Properties predicted by machine learning (not calculations):

When K2Mn2CrO6 (C2) is calculated with ML-r2SCAN+U, the largest sphere-integrated spin magnetic moment is 3.3 μB.

When Sr5Mg (P4/mmm) is calculated with ML-r2SCAN meta-GGA, the maximum plasma energy ħω_p is 3.1 eV.